# Approximate values from a learned model for possibly hypothetical materials

According to ML-r²SCAN, SrMo2O6 (P4/mmm) has an estimated band gap of 0.0 eV.

At the ML-r²SCAN+rVV10 with HSE06 band edges level, the Ti3C2Cl2/1L MoSe2 junction (remark: this method failed a lab check) shows an electron barrier of 0.8 eV.

At the ML-HSE06 level, ordered SiTe0.25S0.75 (P-1) shows an estimated band gap of 0.5 eV.

According to ML-r²SCAN, the a-SiO2/a-HfO2 interface with Eu–Ti oxide interlayer (cation ratio 50:50) (remark: a learned potential made the glass; this method failed a lab check; the HfO2 is largely crystalline) has a threshold shift of -0.22 V.

At the ML-r²SCAN level, the neutral Al vacancy in TiPt3Al2 (P-3m1) (Al-rich conditions) shows a formation energy of 1.4 eV.

According to ML-r²SCAN, MgGe2B12 (Pnma) has an estimated band gap of 2.2 eV.

At the ML-r²SCAN+rVV10 level, Y2ZrSe5(001) (Pnma) shows an ionization energy of 6.2 eV.

According to ML-r²SCAN+rVV10, CaS(100) [Fm-3m] with a SrMg2N2(0001) [P-3m1] overlayer (remark: this method failed a lab check) has a work of separation of 0.7 J/m².

At the ML-r²SCAN+rVV10 level, Ca3Y2GeS4(010) (Cm) (from the bulk band edges) shows an ionization energy of 3.4 eV.

At the ML-HSE06 level, Li4NiHfO6 (C2) shows an estimated band gap of 3.1 eV.

At the ML-r²SCAN level, TiAl/Si(111), with Ge segregated at the interface shows an interface energy of 0.4 J/m².

According to ML-r²SCAN+rVV10, In31OsTe16S32 (Cm) has a shear modulus of 12 GPa.

According to an ML model of a dielectric-dependent hybrid with spin–orbit coupling, the AgNbO3/Pb0.5Ca0.5SnO3 heterojunction (substrate: NaNbO3(001)) (remark: this method failed a lab check) has an electron barrier from the first layer into the second of 1.4 eV.

According to an ML model of the study of a defect (r²SCAN, against HSE06's band edges), H in an interstitial position in CdSiP2 chalcopyrite (remark: further charges may be stable) has a defect's formation energy in mid-gap, under the growth that favours it of 1.5 eV.

At the ML-r²SCAN+rVV10 level, La2Te3O3(110) (Pmmm) shows a surface energy of 0.5 J/m².

At the ML-r²SCAN on a learned potential's paths level, interstitial O (O_i) diffusion in CaH3IO6 (R3) (path: the easiest) shows a migration barrier of 0.8 eV.

At the ML-r²SCAN level, the neutral Ti vacancy in Sr3Ti2O7 (Ccce) (Ti-rich conditions) shows a formation energy of 14.2 eV.

At the ML-r²SCAN+rVV10 with HSE06 band edges level, SrF2(110) (fluorite structure) covered by CoAl(110) shows an electron barrier of 3.4 eV.

According to ML-r²SCAN with HSE06's shift, SiYAlON glass (14.3 at.% Si, 12.4 at.% Y, 12 at.% Al, 54 at.% O and 7.4 at.% N) (remark: a learned potential made the glass; this method failed a lab check) has an estimated Tauc gap of 5.3 eV.

At the ML-r²SCAN level, Sr2PdPtAl4 (Amm2) shows a phonon-limited resistivity at 300 K of 21 μΩ cm.

According to ML-r²SCAN+rVV10, AgGaGeSnP4 (I-4) has a bulk modulus of 80 GPa.

According to ML-r²SCAN, Zr6FeAl2 on ZnO(000-1) has an interface energy of -4.8 J/m².

At the ML-HSE06 level, Fe on Se's site in BAsO3Se (P21) (remark: further charges may be stable) shows a transition level above valence band (0/-1) of 1.8 eV.

According to ML-r²SCAN+rVV10, PtSn(10-10) [P63/mmc] with a TiIr3(111) [Pm-3m] overlayer (remark: this method failed a lab check) has a work of separation of 2.9 J/m².

At the ML-r²SCAN+rVV10 with HSE06 band edges level, Bi2Al4O9(010) [Pbam] on ZnAl2O4(100) [Fd-3m] shows a valence offset (film less substrate) of 0.9 eV.

At the ML-r²SCAN level, SiAlON glass (21.9 at.% Si, 16.5 at.% Al, 48.1 at.% O and 13.6 at.% N) (remark: a learned potential made the glass) shows a formation energy of -2.5 eV/atom.

At the ML model of a dielectric-dependent hybrid with spin–orbit coupling level, the Ag0.5K0.5TaO3/PbTiO3 heterojunction (substrate: NdGaO3(001)) (remark: this method failed a lab check) shows an electron barrier from the first layer into the second of -0.2 eV.

At the ML-r²SCAN+rVV10 level, C14H13N5O5S (P-1) shows an estimated band gap of 2.1 eV.

According to ML-HSE06, S-Sb-As glass (25 at.% Sb and 19 at.% As, balance S) (remark: a learned potential made the glass) has an estimated gap without tail states of 2.3 eV.

According to ML-r²SCAN+rVV10, the (151) surface of Ca2Ti4Al3Fe (Fdd2) has a surface energy of 1.4 J/m².

At the ML-r²SCAN+rVV10 with HSE06 band edges level, F at the S position in Zn4(P2S6)3 (C2/m) (in the growth limit that most favours this defect) (remark: further charges may be stable) shows a formation energy with Fermi level in mid gap of 1.2 eV.

At the ML-r²SCAN+rVV10 level, Cs2OsBr5Cl (I4mm) shows an electron effective mass of 10 electron masses.